Properties predicted by machine learning for materials that may not exist (not calculations).

crystal; symmetry; case; theory; remark; result
1L-GaS in contact with TiN(110); -; -; ML-r2SCAN+rVV10; -; ideal work of separation (unrelaxed) 1.9 J/m^2
Ga₄Zr₃O₁₂ (gallium zirconium oxide); P1̄; T/K = 300; ML-r2SCAN meta-GGA; -; isotopically pure lattice thermal conductivity 4 W/mK
bilayer Cu2Se; -; -; ML-r2SCAN+rVV10; this method failed a lab check; W_sep 0.39 J/m^2
HfZnGa₂Se₃S₃; C2/c; -; ML-r2SCAN+rVV10; -; shear modulus μ 22 GPa
Lu3In2Ga3O12; Ia-3d; -; ML-r2SCAN meta-GGA; -; static dielectric constant ε0 14
Zn-Al compound ZnAl; Pnma; (100) slab; ML-r2SCAN meta-GGA; -; surface energy 0.8 J/m^2
β-Al₀.₇₅In₀.₅Ga₀.₇₅O₃/β-Ga₂O₃ heterojunction, strained to β-AlIn₀.₂₅Ga₀.₇₅O₃ (2̄01); -; -; an ML model of a dielectric-dependent hybrid + SOC; this method failed a lab check; Ec(β-Ga₂O₃) - Ec(β-Al₀.₇₅In₀.₅Ga₀.₇₅O₃) -0.2 eV
aluminum nitride (AlN); P6₃mc; Ge-on-Al substitution; ML-PBE0; further charges may be stable; acceptor level (0/−) above Ev 5.1 eV
1L-ZrS₂ in contact with Ag(111); -; -; ML-r2SCAN+rVV10 with HSE06 band edges; this method failed a lab check; Schottky barrier to the conduction band 0.3 eV
Y2GeO5; P21; -; ML-r2SCAN meta-GGA; -; optical dielectric constant calculated with r2SCAN 3.6
tau-Zr₂Co₂₁B₆ (211); -; -; an ML model of the study of adsorption in HSE06+D4 (starting from r2SCAN's structures); -; adsorption energy ΔE_F calculated with HSE06+D4 -1.8 eV
β-Al1.25In0.5Ga0.25O3/β-Al1.5Ga0.5O3 on β-Ga2O3(010); -; -; an ML model of a dielectric-dependent hybrid + SOC; this method failed a lab check; Ev(β-Al₁.₂₅In₀.₅Ga₀.₂₅O₃) - Ev(β-Al₁.₅Ga₀.₅O₃) 0.0 eV
Y₄Ru₂CGe₄; C2/m; -; ML-r2SCAN meta-GGA; -; ωp 2.4 eV
Pt-Bi-Au compound Pt₂Bi₃Au; P3̄m1; (011̄3) slab; ML-r2SCAN+D4; -; work function φ 4.3 eV
Pb(111)–FeB-type ZrSi(210) interface; -; -; ML-r2SCAN+rVV10; this method failed a lab check; ideal work of separation 1.3 J/m^2
Cd-Bi compound Cd₅Bi₂; R3̄m; -; ML-DFT (PBEsol); -; incompressibility 48 GPa